Estimates, from a fitted model

For each compound: ML-estimated static dielectric constant; ML-estimated Debye temperature θ_D [K]; ML-estimated thermal conductivity [W/(m K)]; ML-estimated energy gap [eV]; ML-estimated formation enthalpy [eV atom⁻¹]
CSCl (R3m): 4.4 185 2.04 3.43 0.04
CaBi2Si2H4O10: 17 369 1.31 3.75 -1.99
Sm2MgTe0.1Ir0.9O6: 17 409 3.24 0.91 -2.82
GdTi0.94La0.06TaO6: 38 445 2.21 3.79 -3.43
Zn4.7GaSn0.3O7: 9 436 11.1 3.08 -1.90
Hg5(PO4)Se: 15 161 0.82 1.93 -0.96
Ba2ZnSO6: 13 347 2.04 5.51 -2.51
ZrW2N0.32O7.68: 12 322 3.17 3.78 -2.52
Ba2LaNbSr0.0016Sm0.0144O6.032: 45 334 1.60 3.96 -3.33
Ca7Sn3Ge2O17: 15 496 2.25 4.62 -2.73
CaZr4Cu3O12: 45 570 2.85 2.10 -2.86
Sm2Y3ZnCl3O7: 14 362 2.12 4.89 -3.42
MgZrTaVO8: 18 474 2.76 3.29 -3.08
Mg4Sb2O9: 9 601 7.8 4.53 -2.50
Ba2CuSn2O7: 13 369 3.03 2.51 -2.25
FeSi1.6Ge0.4: 37 650 9.2 0.68 -0.30